Machine-learning estimates, not calculations

compound & theory & remark & W$_{sep}$ [J m-2] \\
\hline
Ni(001) on Si3N4(0001) (β-silicon nitride structure) & ML-predicted r2SCAN+rVV10 & this method failed its lab check & 2.85 \\